Surrogate-model predictions

R-3m As (0001)/R-3 YI3 (0001) stack
functional: ML-estimated r2SCAN+rVV10
remark: this method failed a lab check: work of separation
interface separation energy: 0.22 J/m²

Fm-3m ErAs(100) on I-42d AgGaS2(101)
functional: ML-estimated r2SCAN+rVV10
remark: this method failed a lab check: work of separation
interface separation energy: 0.93 J/m²

Fm-3m Ir (100)/P63/mmc La (0001) stack
functional: ML-estimated r2SCAN+rVV10
interface separation energy: 4.73 J/m²

Fm-3m K2Te (111)/C2/m NiPS3 (001) stack
functional: ML-estimated r2SCAN+rVV10
interface separation energy: 0.35 J/m²